Machine-learning estimates, not calculations

Q: What does estimated r2SCAN+rVV10 give for the interface between RuAl(110) and rutile-type RuO2(110) (remark: this method has passed no lab check, and failed one on pairs that react)?
A: The ideal work of separation (W_sep) is 3.24 J m-2.

Task: estimate the estimated r2SCAN+rVV10 result for NdGa2(10-11) on ZnO(11-20) (remark: this method failed a lab check: work of separation).
Answer: separation work 1.85 J m-2

Task: estimate the estimated r2SCAN+rVV10 result for LiH(100) on BiOCl(001).
Answer: separation work 0.35 J m-2

Q: What does estimated r2SCAN+rVV10 give for K(111) on RbLaSe2(0001) (remark: this method failed a lab check: work of separation)?
A: The separation work is 0.49 J m-2.

Task: estimate the estimated r2SCAN+rVV10 result for Ir3Si4(100) on PrOCl(001) (remark: this method failed a lab check: work of separation).
Answer: separation work 0.46 J m-2

Q: What does estimated r2SCAN+rVV10 give for CoGa(110) on ZrAl3(101)?
A: The separation work is 3.06 J m-2.

Task: estimate the estimated r2SCAN+rVV10 result for HfN(100) on SrCaGe(100) (remark: this method failed a lab check: work of separation).
Answer: separation work 0.75 J m-2

Task: estimate the estimated r2SCAN+rVV10 result for the interface between Ga(010) and sinoite-type Si2N2O(110) (remark: this method failed its lab check).
Answer: ideal work of separation (W_sep) 1.52 J m-2

Q: What does estimated r2SCAN+rVV10 give for Tm(10-10) on OsAs2(010) (remark: this method failed a lab check: work of separation)?
A: The separation work is 3.55 J m-2.

Q: What does estimated r2SCAN+rVV10 give for Sc5Ge3(10-10) on CaCN2(11-20) (remark: this method failed a lab check: work of separation)?
A: The separation work is 1.18 J m-2.

Q: What does estimated r2SCAN+rVV10 give for Ti3Al(20-21) on TaB2(0001)?
A: The separation work is 5.73 J m-2.

Q: What does estimated r2SCAN+rVV10 give for Pd2B(110) on CuAlSe2(101) (remark: this method failed a lab check: work of separation)?
A: The separation work is 1.15 J m-2.

Q: What does estimated r2SCAN+rVV10 give for P4/mmm MnPt(001) on Pm-3m ThRh3(110)?
A: The separation work is 4.63 J m-2.

Task: estimate the estimated r2SCAN+rVV10 result for P21/c NdSe2(100) on Pa-3 RuSe2(100).
Answer: separation work 1.17 J m-2

Q: What does estimated r2SCAN+rVV10 give for YH2(111) on K(111)?
A: The separation work is 0.4 J m-2.

Q: What does estimated r2SCAN+rVV10 give for HfSiS(001) on Ta5B6(010)?
A: The separation work is 1.26 J m-2.